{"compound": "CdSe/Ga0.4375Al0.5625As heterojunction, (001) orientation, at the in-plane lattice constant of GaSb", "method": "ML-HSE06 + SOC", "remark": "this method failed a lab check", "barrier height for electrons going from the first layer to the second layer [eV]": 0.59}
{"compound": "Ge0.28125Si0.71875/In0.25Al0.75As0.3125P0.6875 heterojunction, (110) orientation, at the in-plane lattice constant of GaAs", "method": "ML-HSE06 + SOC", "remark": "this method failed a lab check", "barrier height for electrons going from the first layer to the second layer [eV]": 0.28}
{"compound": "ZnSe/Cd0.375Mg0.625S0.1875Se0.8125 on GaAs(001)", "method": "ML-HSE06 + SOC", "remark": "this method failed a lab check", "barrier height for electrons going from the first layer to the second layer [eV]": -0.15}
{"compound": "Al0.1875Ga0.8125As0.75Sb0.25/Hg0.375Zn0.625S0.6875Se0.3125 heterojunction, (001) orientation, at the in-plane lattice constant of GaAs", "method": "ML-HSE06 + SOC", "remark": "this method failed a lab check", "barrier height for electrons going from the first layer to the second layer [eV]": -0.77}
{"compound": "Ge0.53125Si0.46875/Ge0.46875Si0.53125 heterojunction, (001) orientation, at the in-plane lattice constant of Si0.75Ge0.25", "method": "ML-HSE06 + SOC", "remark": "this method failed a lab check", "barrier height for electrons going from the first layer to the second layer [eV]": -0.02}
{"compound": "Ge0.5625Si0.4375/CdS heterojunction, (001) orientation, at the in-plane lattice constant of ZnTe", "method": "ML-HSE06 + SOC", "remark": "this method failed a lab check", "barrier height for electrons going from the first layer to the second layer [eV]": 0.07}
{"compound": "AlP/Al0.8125Ga0.1875As0.125P0.875 heterojunction, (001) orientation, at the in-plane lattice constant of AlAs", "method": "ML-HSE06 + SOC", "remark": "this method failed a lab check", "barrier height for electrons going from the first layer to the second layer [eV]": 0.13}
{"compound": "In0.25Ga0.75As0.0625Sb0.9375/InP0.1875As0.8125 heterojunction, (110) orientation, at the in-plane lattice constant of GaSb", "method": "ML-HSE06 + SOC", "remark": "this method failed a lab check", "barrier height for electrons going from the first layer to the second layer [eV]": -0.74}